crystal  space group  method  ab-plane effective electron mass [m0]
trigonal Br7In3Se  P3m1, no. 156  ML-r²SCAN+rVV10  0.34
tetragonal Ag2BaS4Sn  I-42m, no. 121  ML-r²SCAN  0.257
AgAlBr4  P-42c  ML-r²SCAN+rVV10  0.35
rhombohedral AsKMn2O6  R3, no. 146  ML-r²SCAN+U  3.3
K6Na9Mo5Br2Cl3O20  P4/nmm  ML-r²SCAN  6.0
rhombohedral Dy2NiO6Ti  R-3, no. 148  ML-r²SCAN+U  6.2
rhombohedral H6NaO14V3W2  R-3m, no. 166  ML-r²SCAN+U  6.4
RaGa(BO3)H2  P63/m  ML-r²SCAN  0.48
tetragonal Ba5Mn4Nd8O21  I4/m, no. 87  ML-r²SCAN  3.5
TlGdSe2  R-3m  ML-r²SCAN+rVV10  1.10
KHgInF6  P-31c  ML-r²SCAN  0.68
rhombohedral Al3Br12Gd5  R-3c, no. 167  ML-r²SCAN+rVV10  23.5
SiMoSeS3  P3m1  ML-r²SCAN+rVV10  0.47
trigonal Ca2Cl9Fr3Mg  P-3m1, no. 164  ML-r²SCAN+rVV10  0.37
ScNbF6  R-3  ML-r²SCAN  5.1
tetragonal Br2Cl4NpRb2  I4/mmm, no. 139  ML-r²SCAN+rVV10  12.1